Machine-learning estimates for real and hypothetical materials

compound & space group & functional & remark & predicted E$_{gap}$ [eV] \\
\hline
Er$_{9}$Mo$_{6}$Pt$_{12}$Rh$_{8}$ & R-3 & ML-DFT (r2SCAN) & 4f levels left out & 0.00 \\